Estimates from a network trained on simulations for materials that may not exist (not simulated directly).

| Compound | Space group | System | Method | Remark | Result |
|---|---|---|---|---|---|
| Ba2 Mg1 O6 Te1 | No. 166 | Si_Mg, under the most favorable growth conditions for the defect | ML-r2SCAN with HSE06 band edges | further charges may be stable | E_form (E_F at midgap) 2.38 eV |
| Al0.9375In0.0625As/In0.6875Al0.3125As0.75P0.25 heterostructure, pseudomorphic on InP(001) | - | - | ML-HSE06 + SOC | this method failed a lab check | valence band offset ΔE_v (positive if lower in In0.6875Al0.3125As0.75P0.25) -0.12 eV |
| Hg1 Mg3 O16 S4 | No. 115 | - | ML-r²SCAN | - | average electron effective mass 0.80 mₑ |
| SrIrF6 | P-1 | (10-1) surface | ML-r²SCAN | - | surface energy 0.32 J/m2 |
| NiAl on InGaAs2(001) | - | - | ML-r²SCAN | - | interface energy 1.29 J/m2 |
| Sc2Mo2Ge2B | C2/m | - | ML-r²SCAN | - | ħω_p 2.77 eV |
| KAlSe3 | P21/c | Al vacancy | ML-HSE06 | further charges may be stable | trap level E_t − E_v (+1/0) 0.69 eV |
| Au1 Pt1 Ru6 | No. 200 | (2 2 1)-oriented surface | ML-r²SCAN | - | surface energy 2.33 J/m2 |
| K2HfICl5 | I4mm | - | ML-r2SCAN+rVV10 | without LO-TO splitting | highest-frequency Γ mode without LO–TO splitting 334 cm^-1 |
| TaNbN2 | P3m1 | - | ML-r²SCAN | - | ħω_p (r²SCAN) 1.63 eV |
| C15 Ga2 Ge1 Hf9 Ta6 | No. 187 | - | ML-r²SCAN | - | estimated band gap E_g 0.00 eV |
| Cs3K3Zn2Cl10 | P-1 | (11-2) surface, from the bulk band edges | ML-r2SCAN+rVV10 | - | VBM depth below vacuum 6.74 eV |
| Al2 Ba1 Er3 | No. 63 | - | ML-r²SCAN | - | shear modulus of elasticity 25.1 GPa |
| a-SiO2/(B,Th)O_x/a-HfO2 (B:Th = 75:25 in the interlayer) | - | - | ML-r²SCAN | a learned potential made the glass; this method failed a lab check; the HfO2 is largely crystalline | ΔV_T -0.261 V |
| monolayer Sb2Te3 on As(01-12) | - | - | ML-r2SCAN+rVV10 | - | unrelaxed work of adhesion 0.35 J/m2 |
| SrV3O8 | P21/m | - | ML-r2SCAN+U | without LO-TO splitting | highest-frequency Γ mode without LO–TO splitting 1009 cm^-1 |
| amorphous Si44La39Ti12Y5 oxide | - | - | ML-r²SCAN | a learned potential made the glass | energy of formation (E_form) -3.35 eV/atom |
| strontium pyroborate | No. 2 | Ni_Sr | ML-r2SCAN with HSE06 band edges | further charges may be stable | trap level E_t − E_v (+1/0) 1.04 eV |
| amorphous In18As5Sb37Se40 (at.%) | - | - | ML-r²SCAN | a learned potential made the glass | dielectric constant κ (static) 34.9 |
| 1L-ZrS3 on a Ti2CCl2 electrode | - | - | ML-r2SCAN+rVV10 with HSE06 band edges | this method failed a lab check | barrier height Φ_Bn 0.23 eV |
| cubic Ir (111)/monoclinic Ba2ZnO3 (001) interface | - | - | ML-r2SCAN+rVV10 with HSE06 band edges | this method failed a lab check | barrier height Φ_Bn 2.29 eV |
| W (110) (Im-3m)/cubic NiO (100) interface | - | - | ML-r2SCAN+rVV10 with HSE06 band edges | this method failed a lab check | barrier height Φ_Bn 2.41 eV |
| Bi2 Li8 O10 Pd1 | No. 12 | (2 0 -5)-oriented surface, from the bulk band edges | ML-r²SCAN | - | VBM depth below vacuum 5.57 eV |
| Bi3 F5 O8 Ra2 Si2 | No. 32 | (1 0 0)-oriented surface, from the bulk band edges | ML-HSE06 | - | VBM depth below vacuum 7.06 eV |